ML-DFT-r2SCAN gives LaY4P8 [C2/m] a dimensionless Fröhlich hole–phonon coupling constant of 0.71. ML-DFT-r2SCAN predicts that Cu2InAlS4 [I-4] has a dimensionless Fröhlich hole–phonon coupling constant of 0.75.